Estimated by a model fitted to DFT

When V₃S(110) (I4̄2m) deposited on Ti₄O₅(001) (I4/m) is calculated with surrogate r2SCAN+rVV10, the interfacial work of separation is 2.36 J/m².

We ran surrogate r2SCAN+rVV10 on Nb₂O₅(110) (B-type pentoxide structure) with a Cu₃Au(111) overlayer (remark: this method failed a lab check: a work of adhesion's change between two substrates) and found that its interfacial work of separation is 0.93 J/m².

We ran surrogate r2SCAN+rVV10 on Cd(0001) (P6₃/mmc) deposited on BaF₂(111) (Fm3̄m) (remark: this method failed a lab check: work of separation) and found that its interfacial work of separation is 0.35 J/m².

When InSb(110) (F4̄3m) deposited on CsPbF₃(100) (Pm3̄m) is calculated with surrogate r2SCAN+rVV10, the interfacial work of separation is 0.32 J/m².